# Predictions of a model fitted to DFT

A neutral Hg vacancy (V_Hg) in YHgCd2 in Cmcm, orthorhombic (Hg-rich chemical potentials) was studied in ML-DFT (r2SCAN), where its formation energy equals 1.22 eV. Within ML-r2SCAN+rVV10, the Fm-3m ScSe(100)/P-3m1 HfS2(0001) interface (remark: this method failed a lab check) is found to have a work of separation of 0.85 J/m².